crystal & space group & theory & elastic constant (C44) [GPa] \\
\hline
Ir₃VY₂ & P6₃/mmc, #194 & ML-DFT-r2SCAN & 41 \\